an ML model of the study of adsorption in HSE06+D4 (starting from r2SCAN's structures) gives V<sub>2</sub>MoW(110) surface (Fm-3m) a ΔE_H* (HSE06+D4) of -1.20 eV.

ML-DFT-r2SCAN gives SrBi2Al2Te7 (R32) an ε<sub>s</sub> of 22.6.

ML-r2SCAN+rVV10 gives CuBi<sub>3</sub> (R-3m) a shear modulus μ of 16.6 GPa.

ML-DFT-r2SCAN gives Ba<sub>4</sub>PdSi<sub>3</sub> (Pmm2) a compression modulus of 30.9 GPa.

ML-DFT-r2SCAN gives La<sub>3</sub>CSb(110) surface (Cmcm) a work function Φ of 2.62 eV.

ML-r2SCAN+rVV10 gives Tl<sub>2</sub>HfSe<sub>3</sub> (P2<sub>1</sub>/m) an E<sub>form</sub> of -1.05 eV/atom.

ML-DFT-r2SCAN predicts that the (11-21) surface of LaY6Sc2 (P-62m) has an oxygen adsorption energy calculated with the r²SCAN functional of -3.88 eV.

ML-r2SCAN+rVV10 with HSE06 band edges gives PtTe<sub>2</sub> monolayer supported on Pt(110) (remark: this method failed a lab check) an electron injection barrier of 1.02 eV.

ML-DFT-HSE06 predicts that Fr<sub>2</sub>CrAt<sub>2</sub>Cl<sub>2</sub> (Cmce) has an estimated energy band gap of 2.07 eV.

ML-r2SCAN+rVV10 with HSE06 band edges gives stannite Cu<sub>2</sub>CdSnTe<sub>4</sub>(001) on top of orthorhombic AlInN<sub>2</sub>(100) [wurtzite (11-20)] a valence band step from the substrate to the film of 1.06 eV.

ML-DFT-HSE06 predicts that UV<sub>8</sub>Cr<sub>2</sub>Sn<sub>3</sub>Pd<sub>4</sub>O<sub>36</sub> (P-1) has an estimated energy band gap of 1.75 eV.

ML-RPBE gives Hf<sub>5</sub>Ge<sub>3</sub>B(11-22) surface (P6<sub>3</sub>/mcm) an E<sub>ads</sub>(O) from RPBE of -2.72 eV.